| Compound | Space group | Case | Functional | κ_L at 100 nm grain size [W m-1 K-1] |
|---|---|---|---|---|
| Li3TaS4 | P-43m | at 300 K | ML-r²SCAN | 1.58 |
| Ni3(CO3)2 | Pnnm | at 300 K | ML-r²SCAN+U | 6.1 |